# A fitted model's guesses (not calculations)

At the ML-DD-RSH-CAM with spin-orbit coupling level, BiAl2Se4 (space group P4/nnc, tetragonal) shows a predicted bandgap of 3.03 eV.
According to ML-HSE06, H42C27N2O5 (space group P-1, triclinic) has a predicted bandgap of 4.29 eV.
At the ML-HSE06 level, La2Mg9Se3S10 (space group P-3m1, trigonal) shows a predicted bandgap of 1.91 eV.
At the ML-DD-RSH-CAM with spin-orbit coupling level, CsNaSrI3Br (space group Pmc2_1, orthorhombic) shows a predicted bandgap of 5.98 eV.
According to ML-HSE06, ZnCdNi2O5 (space group P2_1/m, monoclinic) has a predicted bandgap of 1.28 eV.
At the ML-HSE06+D3 level, SnCHF (space group Pmn2_1, orthorhombic) shows a predicted bandgap of 2.52 eV.
According to ML-HSE06, CsGa3Te4 (space group P-1) has a predicted bandgap of 1.84 eV.
At the ML-HSE06 level, C20H20Cl2MnN4O2 (space group P-1, triclinic) shows a predicted bandgap of 3.06 eV.
According to ML-HSE06, C16H16CaN6O8 (space group P-1) has a predicted bandgap of 3.96 eV.
According to ML-HSE06, ScAgS3 (space group P21/m) has a predicted bandgap of 1.07 eV.
At the ML-HSE06 level, Nb5Sb9Se20 (space group P1, triclinic) shows a predicted bandgap of 0.56 eV.
According to ML-HSE06, BaGeRhO6 (space group P312, trigonal) has a predicted bandgap of 1.47 eV.
According to ML-DD-r2SCANH with spin-orbit coupling, Na2CdGe2Se6 (space group Cc, monoclinic) has a predicted bandgap of 3.03 eV.
According to ML-HSE06, ZnPdSe2O6 (space group P-42_1c, tetragonal) has a predicted bandgap of 3.35 eV.
According to ML-HSE06, Ca3NBr3 (space group P2_1/m, monoclinic) has a predicted bandgap of 3.67 eV.
At the ML model of an optimally tuned hybrid with spin-orbit coupling level, Fr2GeTe3O12 (space group R-3m, rhombohedral) shows a predicted bandgap of 3.30 eV.
At the ML-DD-RSH-CAM with spin-orbit coupling level, RbK3Cu12Se8 (space group P-3m1, trigonal) shows a predicted bandgap of 2.69 eV.
According to ML-HSE06, Na2Cu2MgZnTe4 (space group Pm, monoclinic) has a predicted bandgap of 1.59 eV.
According to ML-HSE06, NaCdF3 (space group R3c, rhombohedral) has a predicted bandgap of 5.67 eV.
At the ML-HSE06 level, Li5Nb(LaO3)6 (space group P321, trigonal) shows a predicted bandgap of 3.93 eV.
At the ML-HSE06 level, Y8Si7CO28 (space group I41/acd) shows a predicted bandgap of 6.30 eV.
At the ML-HSE06 level, K3Cr6Co3IrC3 (space group P-1, triclinic) shows a predicted bandgap of 0.00 eV.
According to ML-GW (G0W0 from r2SCAN), YBiZnSe4 (space group P2/m, monoclinic) has a predicted bandgap of 1.91 eV.
According to ML-HSE06, Na2LiCrH6 (space group Fm-3m, cubic) has a predicted bandgap of 4.63 eV.
At the ML-HSE06+D3 level, Ba3HfSn2S9 (space group I4_122, tetragonal) shows a predicted bandgap of 1.99 eV.
According to ML-HSE06, NiCa2N2 (space group I4/mmm, tetragonal) has a predicted bandgap of 2.07 eV.
At the ML-HSE06 level, TaMo4Ga (space group F-43m) shows a predicted bandgap of 0.00 eV.
According to ML-HSE06, La2WO5(O2) (space group P212121) has a predicted bandgap of 4.07 eV.
At the ML-HSE06 level, MnMoWO6 (space group P2_12_12, orthorhombic) shows a predicted bandgap of 2.06 eV.
According to ML-HSE06, SrTiN2 (space group P4/nmm, tetragonal) has a predicted bandgap of 1.89 eV.
According to ML-HSE06, ZrHgW3O12 (space group Pmn2_1, orthorhombic) has a predicted bandgap of 4.21 eV.
At the ML-HSE06 level, HfZrOsPdSb2 (space group R3m) shows a predicted bandgap of 1.37 eV.